# A fitted model's guesses for real and hypothetical materials (not calculations)

[ML-r2SCAN+rVV10] amorphous Sn68Sr23Na9 oxide (remark: a learned potential made the glass): density = 5.76 g/cm³
[ML-r2SCAN with hybrid band edges] GaN–a-Ge0.9Ga0.1O1.95 interface (remark: a learned potential made the glass; this method failed a lab check): electron barrier = 0.90 eV
[ML-r²SCAN] Ge4Ga (space group Fdd2): formation energy = 0.07 eV/atom
[ML-r²SCAN] amorphous Sc56As36Al8 oxide (remark: a learned potential made the glass): formation energy = -2.93 eV/atom
[ML-HSE] K3ZrU2I18 (space group Cmc21): predicted band gap = 1.41 eV
[ML-r2SCAN+rVV10 with HSE06 band edges] Pnma Ni3B(001) on F-43m CdSe(110) (remark: this method failed a lab check): electron barrier = -0.22 eV
[ML-r2SCAN with HSE06 band edges] SnGeO4 (space group I41md), interstitial Li (remark: further charges may be stable): transition level above valence band (+1/0) = 3.00 eV
[ML-r2SCAN and r2SCAN+rVV10] La(SH)3 (space group P63/m): electronic permittivity = 4.37